Machine-learning estimates, not calculations

compound, theory, remark, work of separation [J/m²]
Ba(110) bonded to HfO2(110) (polar orthorhombic hafnia type), ML-predicted r²SCAN+rVV10, this method failed a lab check: a work of adhesion's change between two substrates, 1.15
tetragonal TaP(001)/tetragonal BaTiO3(110) interface, ML-predicted r²SCAN+rVV10, this method failed a lab check: work of separation, 2.47
hexagonal MgTe(11-20)/tetragonal WO3(001) interface, ML-predicted r²SCAN+rVV10, -, 0.9
tetragonal TiAl3(001)/tetragonal FePd(101) interface, ML-predicted r²SCAN+rVV10, -, 3.73
P6/mmm NbAu2(10-11) on Cmc21 Si2N2O(010), ML-predicted r²SCAN+rVV10, this method failed a lab check: work of separation, 2.19
bcc Li(111)/monoclinic MoO2(010) interface, ML-predicted r²SCAN+rVV10, -, 2.65
chalcopyrite CuInTe2(110)/tetragonal Cu2CdSiTe4(110) interface, ML-predicted r²SCAN+rVV10, -, 0.72
Zr(0001) bonded to thortveitite-type Sc2Si2O7(110), ML-predicted r²SCAN+rVV10, this method failed a lab check: a work of adhesion's change between two substrates, 1.62
hexagonal La(0001)/orthorhombic NbB(010) interface, ML-predicted r²SCAN+rVV10, -, 3.06
I41md TaAs(101) on Fm-3m CsF(110), ML-predicted r²SCAN+rVV10, this method failed a lab check: work of separation, 0.3
cubic AgCl(110)/cubic ScNiBi(110) interface, ML-predicted r²SCAN+rVV10, -, 1.46
Fd-3m YRh2(110) on Fm-3m YH2(110), ML-predicted r²SCAN+rVV10, -, 2.82